Learned estimates of DFT results for known or invented materials (not simulated directly).

amorphous Hf0.8Mg0.2O1.8/monolayer MoSe2 by ML-r2SCAN with hybrid band edges (remark: a learned potential made the glass; this method failed a lab check) -> electron barrier 2.21 eV
Mo3Ti5N8 in Im-3m, cubic by ML-r2SCAN -> shear modulus 158 GPa
Al3RhLa in I4mm, tetragonal by ML-r2SCAN -> resistivity at 300 K 28.2 μΩ cm
C10H8Cl4O6Pb in C2/c, I on O's site by ML-HSE06 (remark: further charges may be stable) -> transition level above valence band (0/-1) 3.32 eV
SbAsO5 in R-3 by ML-r2SCAN -> electronic permittivity by r2SCAN 3.29
nickel niobate in Pbcn, orthorhombic by ML-r2SCAN+U and HSE06 -> static dielectric constant 23.3
YPrO3 in Pnma, orthorhombic by ML-HSE06 -> static dielectric constant 31.2
Mn2ZrO6 in P42/mnm by ML-r2SCAN (remark: without LO-TO splitting) -> highest zone-center phonon frequency 789 cm⁻¹
amorphous Zr–Hf–Al–O (14.2 at.% Zr, 13.1 at.% Hf, 7.3 at.% Al and 65.5 at.% O) by ML-r2SCAN+rVV10 (remark: a learned potential made the glass) -> formation energy -3.61 eV/atom
GaFe3O6 in R-3, rhombohedral by ML-r2SCAN -> predicted band gap 1.40 eV
C13F19N3O2 in P3 by ML-r2SCAN+rVV10 -> hole mass 17.4 m_e
Rh3Ru2Si in P-3m1, trigonal, (0001) slab by ML-r2SCAN -> work function 4.85 eV